Estimates, from a fitted model

One useful number: Na3Se has an ML-estimated static permittivity of 9.8.

One useful number: Yb(AsS₂)₂ has an ML-estimated static permittivity of 34.3.

One useful number: KMgO₄P (P2₁2₁2₁, no. 19) has an ML-estimated static permittivity of 5.9.

One useful number: Sr₃CaTa₂O₉ has an ML-estimated static permittivity of 22.8.

One useful number: CsBiO2 has an ML-estimated static permittivity of 12.2.

One useful number: Mg₂SbN₃ has an ML-estimated static permittivity of 9.8.

One useful number: AlI has an ML-estimated static permittivity of 15.1.

One useful number: GdReO3 (P63cm) has an ML-estimated static permittivity of 15.1.